Estimated by a model fitted to DFT

With ML-HSE06, we obtain for a vacant O site next to substitutional Sb on the Si site in Si2N2O in Cmc21 a fixed-charge binding energy (q = -1) of 2.26 eV.
With estimated HSE06, we obtain for substitutional Fe on the Zr site in the first coordination shell of the Mo-on-Zr substitution in monoclinic ZrO2 a charge-conserving binding energy for Fe_Zr(-2) + Mo_Zr(0) → Fe_Zr–Mo_Zr(-2) of 0.1 eV.
With surrogate HSE06, we obtain for Sb on the Al site paired with substitutional Sn on the Al sublattice in wurtzite AlN a binding energy of the complex formed via Sb_Al(0) + Sn_Al(-1) → Sb_Al–Sn_Al(-1) of 0.77 eV.
With ML-estimated HSE06, we obtain for Zn on Ge's site next to interstitial Ni in germanium a fixed-charge binding energy for Zn_Ge(-2) + Ni_i(0) → Zn_Ge–Ni_i(-2) of 0.18 eV.